A fitted model's guesses for known or invented materials:

Calculations on Si1−xGex (x = 0.84375)/germanium, pseudomorphic on Si(001) with ML-HSE06 + SOC (remark: this method failed a lab check) yield a conduction band lineup (second layer measured from the first layer) of 0.08 eV. With ML-HSE06 + SOC, we obtain for Al0.6875Ga0.3125As0.3125P0.6875/AlAs1−xPx (x = 0.875), pseudomorphic on GaAs(110) (remark: this method failed a lab check) a conduction band lineup (second layer measured from the first layer) of -0.23 eV. Calculations on InxGa1−xAs (x = 0.375)/InxGa1−xP (x = 0.875), pseudomorphic on GaAs(001) with ML-HSE06 + SOC (remark: this method failed a lab check) yield a conduction band lineup (second layer measured from the first layer) of 0.21 eV. With ML-HSE06 + SOC, we obtain for In0.3125Al0.5Ga0.1875N/In0.25Al0.5625Ga0.1875N on GaN(0001) (remark: this method failed a lab check) a conduction band lineup (second layer measured from the first layer) of 0.29 eV. With ML-HSE06 + SOC, we obtain for ZnS0.3125Se0.5625Te0.125/In0.8125Ga0.1875As0.75P0.25, pseudomorphic on GaAs(001) (remark: this method failed a lab check) a conduction band lineup (second layer measured from the first layer) of -0.62 eV. Calculations on AlAs1−xSbx (x = 0.625)/In0.6875Al0.125Ga0.1875As0.1875P0.8125, pseudomorphic on InP(001) with ML-HSE06 + SOC (remark: this method failed a lab check) yield a conduction band lineup (second layer measured from the first layer) of -0.49 eV. With ML-HSE06 + SOC, we obtain for InAs/In0.25Al0.75Sb on In0.9375Ga0.0625P(001) (remark: this method failed a lab check) a conduction band lineup (second layer measured from the first layer) of 0.97 eV. Calculations on In0.1875Al0.0625Ga0.75Sb/In0.125Al0.875As0.5Sb0.5, pseudomorphic on GaSb(110) with ML-HSE06 + SOC (remark: this method failed a lab check) yield a conduction band lineup (second layer measured from the first layer) of 0.22 eV. With ML-HSE06 + SOC, we obtain for In0.0625Al0.8125Ga0.125N/AlxGa1−xN (x = 0.125), pseudomorphic on GaN(0001) (remark: this method failed a lab check) a conduction band lineup (second layer measured from the first layer) of -0.65 eV. With ML-HSE06 + SOC, we obtain for MgS1−xSex (x = 0.375)/InxGa1−xP (x = 0.375), pseudomorphic on GaAs(001) (remark: this method failed a lab check) a conduction band lineup (second layer measured from the first layer) of -0.31 eV. With ML-HSE06 + SOC, we obtain for GaAs1−xSbx (x = 0.4375)/InAs1−xPx (x = 0.5625), pseudomorphic on In0.4375Ga0.5625As(001) (remark: this method failed a lab check) a conduction band lineup (second layer measured from the first layer) of -0.35 eV. Calculations on In0.0625Ga0.9375As0.8125Sb0.1875/AlAs0.8125P0.1875 on GaSb(001) with ML-HSE06 + SOC (remark: this method failed a lab check) yield a conduction band lineup (second layer measured from the first layer) of 0.46 eV. With ML-HSE06 + SOC, we obtain for GaAs1−xSbx (x = 0.75)/InxAl1−xAs (x = 0.8125), pseudomorphic on InP(001) (remark: this method failed a lab check) a conduction band lineup (second layer measured from the first layer) of -0.54 eV. Calculations on In0.75Ga0.25As0.625Sb0.375/InAs on GaSb(001) with ML-HSE06 + SOC (remark: this method failed a lab check) yield a conduction band lineup (second layer measured from the first layer) of -0.19 eV. Calculations on GaAs0.125P0.875/In0.125Al0.875As0.5Sb0.5 on GaAs(001) with ML-HSE06 + SOC (remark: this method failed a lab check) yield a conduction band lineup (second layer measured from the first layer) of -0.05 eV. With ML-HSE06 + SOC, we obtain for ZnxCd1−xSe (x = 0.375)/CdxMg1−xS (x = 0.3125), pseudomorphic on AlAs(001) (remark: this method failed a lab check) a conduction band lineup (second layer measured from the first layer) of 0.68 eV.